Formula, Symmetry, Case, Functional, Remark, Result
monoclinic CuHf2NiP4S12 (20-1) surface, Cc, from the bulk band edges, ML-r2SCAN+rVV10, -, E_vac − E_VBM 5.83 eV
Sr0.44Si0.29Sn0.27O1.56 glass, -, -, an ML model of a learned potential, -, ρ 4.05 g/cm^3
orthorhombic C3Hf2Nb (100) surface, Immm, -, ML-r²SCAN, -, workfunction 3.54 eV
Er3Mg4Ti3Al3Ag, Pm, (011) surface, ML-r²SCAN, -, E_surf 1.28 J/m²
BiCr5, F-43m, -, ML-r²SCAN, -, bulk modulus B0 69 GPa
monoclinic CaSrTe4Zr, P2/m, "Te vacancy defect (VTe), in the growth environment that most promotes this defect", ML-r2SCAN with HSE06 band edges, further charges may be stable, formation energy for EF in the middle of the band gap 1.11 eV
a-HfO2 covered by crystalline CrMo, -, -, ML-r²SCAN, a learned potential made the glass, rigid work of separation 2.71 J/m²
monoclinic Ga3S2Se2, C2/m, "S vacancy hopping, path: the easiest", ML-r2SCAN on a learned potential's paths, -, migration energy 1.50 eV
amorphous Ge49Se11S40, -, -, ML-HSE, a learned potential made the glass, estimated electronic gap not counting tail states 2.02 eV
Li(110)/ZnF2(100) (rutile structure), -, -, ML-r2SCAN+rVV10 with HSE06 band edges, -, φBn 0.45 eV
monoclinic H20N2O6Si10, P21/c, -, ML-r2SCAN+rVV10, -, electron effective mass m* 2.21 mₑ
hexagonal Ca2O6ScTa, P63/mmc, -, ML-r2SCAN+U, without LO-TO splitting, highest Γ-point phonon frequency 861 cm⁻¹